Estimated by a model fitted to DFT

Formula & Theory & Work of interfacial separation [J m-2] \\
\hline
orthorhombic ScSi(010) with a monoclinic CoGe(110) overlayer & estimated r²SCAN+rVV10 & 2.8 \\
P-3m1 HfSe2(0001) on Fm-3m PbS(111) & estimated r²SCAN+rVV10 & 0.3 \\